Estimates from a network trained on simulations for materials that may not exist (not simulated directly)

We ran ML-r2SCAN on a SnSr gate electrode on a-Al2O3 (remark: a learned potential made the glass; this method failed a lab check) and found that its effective work function is 3.29 eV.
When a BaCo gate electrode on a-Al2O3, with 7 O/nm² at the interface is calculated with ML-r2SCAN (remark: a learned potential made the glass; this method failed a lab check), the effective work function is 3.27 eV.
When a largely disordered Al3Zr gate electrode on a-HfO2 is calculated with ML-r2SCAN (remark: a learned potential made the glass; this method failed a lab check), the effective work function is 3.54 eV.
We ran ML-r2SCAN on a CdAl gate electrode on a-HfO2 (remark: a learned potential made the glass; this method failed a lab check) and found that its effective work function is 3.49 eV.
When TiY on amorphous HfSiO4 is calculated with ML-r2SCAN (remark: a learned potential made the glass; this method failed a lab check), the effective work function is 3.68 eV.
When a Bi3Nb gate electrode on a-Al2O3 is calculated with ML-r2SCAN (remark: a learned potential made the glass; this method failed a lab check), the effective work function is 4.39 eV.
When crystalline Ir3BeC4 on amorphous ZrO2 is calculated with ML-r2SCAN (remark: a learned potential made the glass; this method failed a lab check), the effective work function is 4.39 eV.
When RuIr on amorphous SiO2 is calculated with ML-r2SCAN (remark: a learned potential made the glass; this method failed a lab check), the effective work function is 4.57 eV.
When a MnN gate electrode on a-SiO2 is calculated with ML-r2SCAN (remark: a learned potential made the glass; this method failed a lab check), the effective work function is 4.03 eV.
We ran ML-r2SCAN on crystalline Ca3LuN4 on amorphous HfO2 with 7 O/nm² between them (remark: a learned potential made the glass; this method failed a lab check) and found that its effective work function is 4.12 eV.
We ran ML-r2SCAN on crystalline PdTa on amorphous HfSiO4 with 7 O/nm² between them (remark: a learned potential made the glass; this method failed a lab check) and found that its effective work function is 5.00 eV.
When HfNi on amorphous HfO2 with 7 O/nm² between them is calculated with ML-r2SCAN (remark: a learned potential made the glass; this method failed a lab check), the effective work function is 3.75 eV.
When an Al3Pd gate electrode on a-SiO2 is calculated with ML-r2SCAN (remark: a learned potential made the glass; this method failed a lab check), the effective work function is 3.99 eV.
When a largely disordered YBi gate electrode on a-SiO2 is calculated with ML-r2SCAN (remark: a learned potential made the glass; this method failed a lab check), the effective work function is 3.35 eV.
We ran ML-r2SCAN on crystalline HfInN2 on amorphous Al2O3 (remark: a learned potential made the glass; this method failed a lab check) and found that its effective work function is 4.06 eV.
We ran ML-r2SCAN on a La3Nb gate electrode on a-ZrO2, with 2 O/nm² at the interface (remark: a learned potential made the glass; this method failed a lab check) and found that its effective work function is 3.51 eV.
We ran ML-r2SCAN on a Ga3Hf gate electrode on a-Al2O3, with 7 O/nm² at the interface (remark: a learned potential made the glass; this method failed a lab check) and found that its effective work function is 4.49 eV.
When a largely disordered WV gate electrode on a-HfSiO4 is calculated with ML-r2SCAN (remark: a learned potential made the glass; this method failed a lab check), the effective work function is 4.22 eV.
When a Nb3Ir gate electrode on a-Al2O3 is calculated with ML-r2SCAN (remark: a learned potential made the glass; this method failed a lab check), the effective work function is 3.94 eV.
When a crystalline TiZrN2 gate electrode on a-SiO2 is calculated with ML-r2SCAN (remark: a learned potential made the glass; this method failed a lab check), the effective work function is 3.27 eV.
We ran ML-r2SCAN on a FePt gate electrode on a-ZrO2 (remark: a learned potential made the glass; this method failed a lab check) and found that its effective work function is 4.74 eV.
When Sr3Au on amorphous SiO2 is calculated with ML-r2SCAN (remark: a learned potential made the glass; this method failed a lab check), the effective work function is 2.89 eV.
We ran ML-r2SCAN on a crystalline Zr3TaN4 gate electrode on a-HfO2 (remark: a learned potential made the glass; this method failed a lab check) and found that its effective work function is 4.45 eV.
When a Tc3Al gate electrode on a-SiO2 is calculated with ML-r2SCAN (remark: a learned potential made the glass; this method failed a lab check), the effective work function is 4.15 eV.